Estimated by a model fitted to DFT

With estimated r²SCAN+rVV10, we obtain for the cubic YIr2(100)/skutterudite IrAs3(100) interface (remark: this method failed a lab check: work of separation) a work of separation per unit area of 2.89 J/m^2.
With estimated r²SCAN+rVV10, we obtain for the β-W(100)/cubic Nb3Pt(110) interface a work of separation per unit area of 5.41 J/m^2.
With estimated r²SCAN+rVV10, we obtain for the pyrochlore Bi2Ru2O7(111)/trigonal Ag2F(01-11) interface a work of separation per unit area of 1.33 J/m^2.
With estimated r²SCAN+rVV10, we obtain for the body-centered tetragonal In(001)/rhombohedral RbSmSe2(10-11) interface (remark: this method failed a lab check: work of separation) a work of separation per unit area of 0.38 J/m^2.
Calculations on Pm-3m VTc(111) on I-42d AgAlTe2(110) with estimated r²SCAN+rVV10 (remark: this method failed a lab check: work of separation) yield a work of separation per unit area of 2.45 J/m^2.
With estimated r²SCAN+rVV10, we obtain for Fm-3m TbTe(100) on I-43m Ca4Al6O13(100) (remark: this method failed a lab check: work of separation) a work of separation per unit area of 0.9 J/m^2.
With estimated r²SCAN+rVV10, we obtain for the orthorhombic Ba2ZnAs2(110)/orthorhombic Ca2Si(001) interface a work of separation per unit area of 0.94 J/m^2.
Calculations on the monoclinic Pt6Si5(001)/hexagonal C(0001) interface with estimated r²SCAN+rVV10 yield a work of separation per unit area of 0.45 J/m^2.
With estimated r²SCAN+rVV10, we obtain for the hexagonal Na3P(0001)/cubic CdF2(111) interface a work of separation per unit area of 0.76 J/m^2.
Calculations on Pm-3m NdHg(110) on Ia-3 Tm2O3(110) with estimated r²SCAN+rVV10 (remark: this method failed a lab check: work of separation) yield a work of separation per unit area of 2.3 J/m^2.
Calculations on the rutile IrO2(101)/orthorhombic PtSi(100) interface with estimated r²SCAN+rVV10 yield a work of separation per unit area of 2.9 J/m^2.
With estimated r²SCAN+rVV10, we obtain for the B2 TiRe(110)/orthorhombic perovskite NaMgF3(001) interface (remark: this method failed a lab check: work of separation) a work of separation per unit area of 0.95 J/m^2.